# Neural-network predictions for real and hypothetical materials (not calculations)

Within ML-r²SCAN, W12Ru17 in R3m is found to have an energy of formation of 0.0 eV per atom.
Within ML-r2SCAN+U, BaGdNbO5 in C2/c, #15 is found to have a hole mass of 2.9 m_e.
the cubic BaF2(110)/tetragonal Dy2O2Te(101) interface, fit 2 was studied in ML-r2SCAN+rVV10 with HSE06 band edges (remark: 4f levels left out), where its valence offset (film less substrate) equals -5.9 eV.
a film of trigonal SiTe2(01-11) on tetragonal InGaSb2(100) [zincblende (110)] was studied in ML-r2SCAN+rVV10 with HSE06 band edges (remark: this method failed a lab check), where its electron barrier equals 0.1 eV.
Within ML-r2SCAN+rVV10 with HSE06 band edges, the monoclinic InGa3N4(010) [wurtzite (11-20)]/cubic SrF2(110) interface is found to have a valence offset (film less substrate) of 4.4 eV.
An isolated Zr solute atom in 3C-Ag was studied in ML-r²SCAN, where its heat of solution from its element equals 0.4 eV.
Within an ML model of a dielectric-dependent hybrid with spin–orbit coupling, the LaScO3–PbGeO3 heterointerface, coherently strained to (001)-oriented SrHfO3 (remark: this method failed a lab check) is found to have a hole barrier from the first layer into the second of -0.8 eV.
Within ML-r2SCAN+rVV10 with HSE06 band edges, Fd-3m HfW2(111) on P4/nmm NdOBr(001) (remark: this method failed a lab check; 4f levels left out) is found to have an electron barrier of 1.4 eV.
Within ML-r2SCAN+rVV10 with HSE06 band edges, R-3m AgInO2(01-12) on Fd-3m MgIn2S4(100) is found to have a valence offset (film less substrate) of 0.4 eV.
Ba3MgTiMoO9 in P63mc was studied in ML-HSE06, where its electronic permittivity equals 4.1.
SrCaP2 in P-62m, #189 was studied in ML-r2SCAN+rVV10, where its bulk modulus equals 53 GPa.
A Ru-for-Sb substitution (Ru_Sb) in Ti2Ni2GaSb in I-42d, #122 was studied in ML-r2SCAN with HSE06 band edges (remark: further charges may be stable), where its transition level above valence band (0/-1) equals 0.3 eV.
Within ML-r2SCAN+rVV10, the MnGeSe3 bilayer (remark: this method failed a lab check) is found to have a work of separation of 0.30 J/m².
Within ML-RPBE, Sc3ZrCN3(100) surface in Pm-3m, #221 is found to have an adsorption energy of H by RPBE of -0.5 eV.
Within ML-HSE06, ScWN3(11-1) surface in C2/c, #15 (from the bulk band edges) is found to have an ionization potential of 6.0 eV.
the interface between Ba(110) and KTaO3(110) was studied in ML-r2SCAN+rVV10 (remark: this method failed a lab check), where its work of separation equals 1.5 J/m².
Sr10Y3Co5Bi2O25 in Pm was studied in ML-r2SCAN+U (remark: without LO-TO splitting), where its top optical phonon equals 693 cm⁻¹.
Rb3U2Ge2O11 in C2, #5 was studied in ML-r2SCAN+U+rVV10, where its hole mass equals 33 m_e.
Sn3SiO5 in P2_1, #4 was studied in ML-r²SCAN, where its shear modulus equals 25 GPa.
amorphous Al69Hf24La7 oxynitride with 45% N was studied in ML-r2SCAN+rVV10 (remark: a learned potential made the glass), where its Young's modulus equals 163 GPa.
Within ML-r²SCAN, LaSi2 on β-Ga2O3(010) is found to have an interface energy of -1.3 J/m².
Ta2Co on SiGe(110) was studied in ML-r2SCAN with HSE06 band edges (remark: this method failed a lab check), where its electron barrier equals 0.6 eV.
Within ML-r²SCAN, PtInTa(110) surface in P2_13, #198 is found to have a surface energy of 1.8 J/m².
the Al0.8125Ga0.1875As–Al0.875Ga0.125As heterointerface, coherently strained to (001)-oriented GaP was studied in ML-HSE06 with spin–orbit coupling (remark: this method failed a lab check), where its hole barrier from the first layer into the second equals 0.0 eV.